# A fitted model's guesses for known or invented materials (not simulated directly)

Zr<sub>2</sub>NbTa<sub>3</sub> in Imm2, no. 44; ML-r²SCAN; small-sphere absorption in water over the 400–700 nm range: 13.9 μm²/μm³
AsNi2Ga3 in Cmcm; ML-r²SCAN; small-sphere absorption in water over the 400–700 nm range: 15.4 μm²/μm³
Ca<sub>8</sub>Sc<sub>3</sub>Ag<sub>8</sub>Pd in I4mm, no. 107; ML-r²SCAN; small-sphere absorption in water over the 400–700 nm range: 41.6 μm²/μm³
Ba<sub>4</sub>Ge<sub>3</sub>AsPd<sub>4</sub> in P1, no. 1; ML-r²SCAN+rVV10; small-sphere absorption in water over the 400–700 nm range: 20.5 μm²/μm³
La<sub>5</sub>MgAg<sub>4</sub> in C2/m, no. 12; ML-r²SCAN; small-sphere absorption in water over the 400–700 nm range: 26.3 μm²/μm³
Be<sub>2</sub>In<sub>8</sub>Bi in P4/mmm, no. 123; ML-r²SCAN; small-sphere absorption in water over the 400–700 nm range: 5.59 μm²/μm³
Y2MnCo3 in P63/mmc; ML-r²SCAN; small-sphere absorption in water over the 400–700 nm range: 14.6 μm²/μm³
Hf<sub>5</sub>Ga<sub>4</sub>Ag in P4/mmm, no. 123; ML-r²SCAN; small-sphere absorption in water over the 400–700 nm range: 15.1 μm²/μm³
Sc<sub>2</sub>Pd<sub>2</sub>Ge in C2/c, no. 15; ML-r²SCAN; small-sphere absorption in water over the 400–700 nm range: 16.9 μm²/μm³
ZrHf2 in P63/mmc; ML-r²SCAN; small-sphere absorption in water over the 400–700 nm range: 11.9 μm²/μm³
La2MgAl6 in P-1; ML-r²SCAN; small-sphere absorption in water over the 400–700 nm range: 11.8 μm²/μm³
Y<sub>3</sub>SnAgAuIn<sub>3</sub> in P-6, no. 174; ML-r²SCAN; small-sphere absorption in water over the 400–700 nm range: 14.3 μm²/μm³
CaIr<sub>2</sub>Y<sub>2</sub> in P4/nmm, no. 129; ML-r²SCAN; small-sphere absorption in water over the 400–700 nm range: 16.5 μm²/μm³
Y<sub>3</sub>Ir<sub>2</sub>TiGa<sub>3</sub> in P-62m, no. 189; ML-r²SCAN; small-sphere absorption in water over the 400–700 nm range: 14.8 μm²/μm³
Ca8BiSb5 in I-4; ML-r²SCAN+rVV10; small-sphere absorption in water over the 400–700 nm range: 5.34 μm²/μm³
Co<sub>7</sub>Pd in Fm-3m, no. 225; ML-r²SCAN; small-sphere absorption in water over the 400–700 nm range: 14.1 μm²/μm³
La<sub>2</sub>Al<sub>4</sub>Fe<sub>3</sub>CoSiIr<sub>3</sub> in I4/mmm, no. 139; ML-r²SCAN; small-sphere absorption in water over the 400–700 nm range: 15.2 μm²/μm³
Ge<sub>4</sub>P<sub>3</sub> in I-43d, no. 220; ML-r²SCAN+rVV10; small-sphere absorption in water over the 400–700 nm range: 9.1 μm²/μm³
Ti<sub>5</sub>Rh<sub>3</sub>N<sub>3</sub> in P-62m, no. 189; ML-r²SCAN; small-sphere absorption in water over the 400–700 nm range: 12.2 μm²/μm³
Ba<sub>4</sub>InPd<sub>4</sub> in C2/m, no. 12; ML-r²SCAN; small-sphere absorption in water over the 400–700 nm range: 23.1 μm²/μm³
Mg<sub>7</sub>Ga<sub>2</sub> in P-31m, no. 162; ML-r²SCAN; small-sphere absorption in water over the 400–700 nm range: 5.41 μm²/μm³
AgAu<sub>4</sub>S<sub>4</sub> in P-3m1, no. 164; ML-r²SCAN; small-sphere absorption in water over the 400–700 nm range: 8.70 μm²/μm³
BaGdPd<sub>2</sub>Zn<sub>2</sub> in P-3m1, no. 164; ML-r²SCAN; small-sphere absorption in water over the 400–700 nm range: 26.5 μm²/μm³
Zr4AuZn5 in C2/m; ML-r²SCAN; small-sphere absorption in water over the 400–700 nm range: 16.9 μm²/μm³